Values estimated by a neural network for real and hypothetical materials (not simulated directly)

[ML-r2SCAN] orthorhombic Pt6Si5Pd (space group Immm): 550 nm reflectance = 49.3 %
[ML-r2SCAN] NiTcBi2 (space group P-3m1): 550 nm reflectance = 55.2 %
[ML-r2SCAN] YAu6Si2 (space group P4/mmm): 550 nm reflectance = 55.2 %
[ML-r2SCAN] hexagonal RhPtP (space group P63/mmc): 550 nm reflectance = 50.2 %
[ML-r2SCAN] tetragonal ZrNbIn2 (space group P4/mmm): 550 nm reflectance = 46.1 %
[ML-r2SCAN] tetragonal Sc4WRu5 (space group P4/mmm): 550 nm reflectance = 51.4 %
[ML-r2SCAN] Y3Pt2Ga2 (space group Immm): 550 nm reflectance = 52.4 %
[ML-r2SCAN] monoclinic Ba4Au2Zn (space group Cm): 550 nm reflectance = 57.6 %
[ML-r2SCAN] cubic Mn2GeS4 (space group Fd-3m): 550 nm reflectance = 23.7 %
[ML-r2SCAN] VRuBe2 (space group I4/mmm): 550 nm reflectance = 57.9 %
[ML-r2SCAN] monoclinic NiBiSb (space group P21/c): 550 nm reflectance = 63.2 %
[ML-r2SCAN] Sc3Os2O2 (space group P-1): 550 nm reflectance = 43.9 %
[ML-r2SCAN] Ca3Pt4In4 (space group I-43m): 550 nm reflectance = 51.3 %
[ML-r2SCAN] monoclinic In18Ga6Si8Te4As3S9 (space group C2/m): 550 nm reflectance = 38.8 %
[ML-r2SCAN] tetragonal Ca4Mg3Zn2In3Pd8 (space group P-4m2): 550 nm reflectance = 69.9 %
[ML-r2SCAN] tetragonal NbTa2Mn3 (space group P4/mmm): 550 nm reflectance = 61.1 %
[ML-r2SCAN] Ba4SnBi6BPd4 (space group P4mm): 550 nm reflectance = 43.4 %
[ML-r2SCAN] rhombohedral BaNd4In2Al (space group R-3m): 550 nm reflectance = 55.8 %
[ML-r2SCAN] rhombohedral BaV5P2Rh4W4 (space group R-3): 550 nm reflectance = 58.1 %
[ML-r2SCAN] Y3MgRh8 (space group R3m): 550 nm reflectance = 66.4 %
[ML-r2SCAN] Fe5Zn2F (space group I4/mmm): 550 nm reflectance = 56.6 %
[ML-r2SCAN] orthorhombic Zn3Au2In8 (space group Cmmm): 550 nm reflectance = 82.2 %
[ML-r2SCAN] cubic ordered Ba0.5Sr0.5Mg2 (space group F-43m): 550 nm reflectance = 63.1 %
[ML-r2SCAN] monoclinic Mg2ScZrN4 (space group P2/m): 550 nm reflectance = 15.4 %